# Output of a DFT surrogate for possibly hypothetical materials

Calculations on Ga3Rh5O12 (#15) with ML-r2SCAN yield an estimated band gap of 1.1 eV.
Calculations on AuCdSn2Bi4 (#121) with ML-r2SCAN+rVV10 yield an estimated band gap of 0.0 eV.
With ML-r2SCAN, we obtain for Mg3Ir5B2 (#127) an estimated band gap of 0.0 eV.
Calculations on SrSnV2O7 (#119) with ML-r2SCAN yield an estimated band gap of 1.1 eV.
Calculations on Mg7In5 (#123) with ML-r2SCAN yield an estimated band gap of 0.0 eV.
Calculations on Ni5NbCo6 (#71) with ML-r2SCAN yield an estimated band gap of 0.0 eV.
Calculations on HfNI (#129) with ML-r2SCAN+rVV10 yield an estimated band gap of 2.1 eV.
Calculations on Li2Fe2O3 (C2) with ML-r2SCAN+U yield an estimated band gap of 2.1 eV.